ML-r2SCAN+rVV10 predicts that amorphous Si74Zn24P2 oxide (remark: a learned potential made the glass) has a Young's modulus of elasticity of 60 GPa.